Estimated by a model fitted to DFT

At the estimated HSE06 level, Ag in place of one Al atom paired with Si in place of one O atom in rhombohedral LaAlO3 shows a binding energy (positive if they attract) (between neutral defects) of 4.49 eV.
According to estimated HSE06, Cr(i) with charge 0 in garnet Y3Al5O12 has a migration barrier of 0.7 eV.
At the estimated HSE06 level, a sodium interstitial beside a V_Ga vacancy in beta-Ga2O3 (space group C2/m) shows a E_B (neutral) of 4.43 eV.
At the ML-HSE06 level, a single C atom replacing Zn with H at an interstitial site as its nearest neighbour in zinc-blende ZnTe (remark: shallow levels aren't counted) shows a thermodynamic charge transition level (+3/+1) from the valence band of 0.03 eV.